| formula | symmetry | functional | Im ε_inter at ħω = 1.5 eV |
|---|---|---|---|
| Zr6ZnO | P-1 | ML-r2SCAN meta-GGA | 28.3 |
| Ta2Al3SbPt6 | C2/m | ML-r2SCAN meta-GGA | 27.6 |
| Gd6NbAl6In3Ge2 | P4/mbm | ML-r2SCAN meta-GGA | 26.8 |
| Pd2Mn3 | I4/mmm | ML-r2SCAN meta-GGA | 25.6 |
| Pb2PtFe2 | C2/m | ML-r2SCAN meta-GGA | 28.4 |
| CaMg3In4 | R-3m | ML-r2SCAN meta-GGA | 25.8 |
| YPtHf | Pnma | ML-r2SCAN meta-GGA | 19.8 |
| RhAu3 | R-3m | ML-r2SCAN meta-GGA | 27.0 |
| HfTaRh | P4/nmm | ML-r2SCAN meta-GGA | 27.1 |
| Ge2PdSe4 | Ia-3 | ML-r2SCAN meta-GGA | 8.7 |
| Sc4ZrC2Bi | P-6m2 | ML-r2SCAN meta-GGA | 16.2 |
| Ta6MnSn2 | P-62m | ML-r2SCAN meta-GGA | 28.5 |